Machine-learning estimates, not calculations

1. Pnma PtGe(011) on P42/mnm TaO2(100): ML-estimated r2SCAN+rVV10 work of separation 0.65 J/m²
2. Mg(0001) deposited on LaMg(110): ML-estimated r2SCAN+rVV10 work of separation 1.49 J/m²
3. RbYS2(0001) deposited on KNdTe2(0001): ML-estimated r2SCAN+rVV10 work of separation 0.74 J/m²
4. P-6m2 LiPd(0001) on Pmc21 AlGaN2(110) [wurtzite (10-10)]: ML-estimated r2SCAN+rVV10 (remark: this method failed a lab check: work of separation) work of separation 2 J/m²